## tetragonal copper(I) sulfide, Mg dopant on a Cu site
ML-HSE06 results
remark: further charges may be stable
donor level (+/0) above E<sub>v</sub>: 1.74 eV

## InGaP<sub>2</sub> (110) contacted by PdCu
ML-r2SCAN with HSE06 band edges results
remark: this method failed a lab check
electron injection barrier: 0.88 eV

## Zn4Ta2O9 (P-1), Zn on Ta's site, in the growth that favours it most
ML-r2SCAN with HSE06 band edges results
remark: further charges may be stable
formation energy ΔE<sub>f</sub> with the Fermi level at the center of the bandgap: 2.07 eV

## VNpBaO<sub>6</sub> (P312)
ML-r2SCAN results
predicted energy band gap: 0.65 eV

## WNa<sub>2</sub>Rb<sub>2</sub>Se<sub>4</sub>S (Pba2), temperature: 300
ML-r2SCAN results
average LTC at room temperature excluding isotope scattering, from r2SCAN Boltzmann transport calculations: 0.35 W/mK

## Pd<sub>2</sub>Rh<sub>2</sub>La<sub>5</sub> (Cmce)
ML-r2SCAN results
heat of formation: -0.73 eV/atom

## BaCl<sub>2</sub> (100)/Ge (110) heterostructure, fit 2
ML-r2SCAN+rVV10 with HSE06 band edges results
VBO (film relative to the substrate): -4.15 eV

## CuBaSi<sub>4</sub>S<sub>10</sub> (P4/ncc), (001)-oriented surface, from the bulk band edges
ML-HSE06 results
ionization energy: 5.95 eV

## AgO<sub>2</sub>F (C222<sub>1</sub>)
ML-HSE06 results
predicted energy band gap: 2.24 eV

## Mg<sub>6</sub>Se<sub>7</sub> (P2<sub>1</sub>/m), H interstitial, in the growth that favours it most
ML-r2SCAN with HSE06 band edges results
remark: further charges may be stable
formation energy ΔE<sub>f</sub> with the Fermi level at the center of the bandgap: 1.54 eV

## Si<sub>0.567</sub>C<sub>0.075</sub>N<sub>0.358</sub>:H glass (33 at.% H, density 1.886 g/cm³)
ML-r2SCAN+rVV10 results
remark: a learned potential made the glass
per-atom formation energy: -0.39 eV/atom

## SiTi<sub>4</sub>SnO<sub>12</sub> (Cmmm)
ML-r2SCAN+U results
predicted energy band gap: 2.04 eV

## ZnCu<sub>2</sub>SiTe<sub>3</sub>S (Cm), N dopant on a S site
ML-r2SCAN with HSE06 band edges results
remark: further charges may be stable
acceptor level (0/-) above E<sub>v</sub>: 0.02 eV

## TaZrSi<sub>2</sub>AsSe (P4/nmm)
ML-r2SCAN results
predicted energy band gap: 0.00 eV

## Tl<sub>2</sub>TiScGd<sub>3</sub>O<sub>11</sub> (Cmc2<sub>1</sub>)
ML-r2SCAN and HSE06 results
high-frequency relative permittivity: 4.53

## Hf<sub>2</sub>ON<sub>2</sub> (P1), Si dopant on a N site
ML-HSE06 results
remark: further charges may be stable
donor level (+/0) above E<sub>v</sub>: 2.16 eV

## Cs<sub>7</sub>KTe<sub>4</sub>Pt<sub>14</sub>S<sub>21</sub> (R-3m)
ML-r2SCAN and r2SCAN+rVV10 results
static k value: 9.1

## Pd solute in Ti at 550 K
ML-r2SCAN results
grain boundary segregation free energy: -0.33 eV

## V9Fe2O25 (P2/m)
ML-TASK results
predicted energy band gap: 0.31 eV

## FeNbSi<sub>2</sub> (P2<sub>1</sub>)
ML-r2SCAN, quasi-harmonic to first order results
mean linear thermal expansion coefficient at room temperature from r2SCAN: 8.2 ppm/K

## Ca2Lu3SnRu3O14 (R-3m)
ML-r2SCAN+U results
plasma energy: 0.73 eV

## GaCoF<sub>6</sub> (C2/m)
ML-r2SCAN+U+rVV10 results
m<sub>e</sub>*: 32 m0

## Ba(ClO<sub>3</sub>)<sub>2</sub>·H<sub>2</sub>O (C2/c), F dopant on an O site
ML-DD-RSH-CAM results
remark: further charges may be stable
donor level (+/0) above E<sub>v</sub>: 4.58 eV

## amorphous Si47Cr34Hf19 oxide
ML-r2SCAN with HSE06's shift results
remark: a learned potential made the glass; this method failed a lab check
predicted E<sub>Tauc</sub>: 4.13 eV

## Mg<sub>4</sub>SiS<sub>6</sub> (Cc)
ML-r2SCAN+rVV10 results
heat of formation: -1.36 eV/atom

## In0.125Ga0.875As0.625Sb0.375/In0.25Ga0.75As0.25Sb0.75 on Al0.5625Ga0.4375Sb(001)
ML-HSE06 + SOC results
remark: this method failed a lab check
CBO (second layer relative to the first layer): 0.23 eV

## zinc selenate (ZnSeO<sub>4</sub>) (I-4)
ML-r2SCAN, quasi-harmonic to first order results
mean linear thermal expansion coefficient at room temperature from r2SCAN: 10.5 ppm/K

## glassy cobalt-molybdenum-boron (65 at.% Co, 16 at.% Mo and 19 at.% B)
ML-r2SCAN results
remark: a learned potential made the glass; the modulus is about 15% above a fully relaxed glass's
elastic modulus (E): 188 GPa

## two-layer NiTe
ML-r2SCAN+rVV10 results
remark: this method failed a lab check
ideal work of separation: 0.607 J m-2

## Na2Sr2Cd15 (Pm)
ML-r2SCAN results
plasma energy: 4.13 eV

## Ag4MoWO8 (P-1), (110) surface, from the bulk band edges
ML-r2SCAN results
ionization energy: 5.82 eV

## β-Al0.75Ga1.25O3/β-Al1.25Ga0.75O3 on β-In0.25Ga1.75O3(001)
an ML model of a dielectric-dependent hybrid + SOC results
remark: this method failed a lab check
CBO (second layer relative to the first layer): 0.44 eV